| crystal | space group | functional | formation energy [eV per atom] |
|---|---|---|---|
| trigonal Ca₂GeBr₆ | P3̄1m | ML-r2SCAN+rVV10 | -1.72 |
| monoclinic Pt₂IrPd₂Co₂ | C2/m | ML-DFT-r2SCAN | 0.00 |
| tetragonal Sn₃IrCu₄La₂ | P4̄m2 | ML-DFT-r2SCAN | -0.43 |
| Sc4Ti5Si2Bi2N9 | I4/mmm | ML-r2SCAN+rVV10 | -1.67 |